Sr2La2ZnW2O12 (R-3) by ML-r2SCAN meta-GGA => me*[001] 11 m_e
SrAlB3O7 (Cmme) by ML-r2SCAN meta-GGA => me*[001] 0.7 m_e
CsSeO3(BrO3) (C2/m) by ML-r2SCAN meta-GGA => me*[001] 2.6 m_e
CsZn(HSO3)2Br (P2/c) by ML-r2SCAN meta-GGA => me*[001] 1.3 m_e
Rb6Dy2Zn3Pb3Cl24 (Pna21) by ML-r²SCAN+rVV10 => me*[001] 2.2 m_e
BaCu4O5 (Pmma) by ML-r2SCAN meta-GGA => me*[001] 31 m_e
Rb2ReH9 (P-62m) by ML-r2SCAN meta-GGA => me*[001] 2.7 m_e
Na4La3ScS8 (P-1) by ML-r2SCAN meta-GGA => me*[001] 1.1 m_e